Surrogate-model predictions

| Formula | Symmetry | Case | Theory | Remark | Result |
|---|---|---|---|---|---|
| 4H-SiC | - | N atom at an interstitial site beside B in place of one C atom | ML-predicted HSE06 | shallow levels aren't counted | transition level above valence band (0/-1) 2.34 eV |
| monoclinic HfO2 | P21/c | Hf monovacancy next to Y occupying one Hf site | ML-predicted HSE06 | - | binding energy of the complex formed via Y_Hf(-1) + v_Hf(-2) → Y_Hf–v_Hf(-3) 0.09 eV |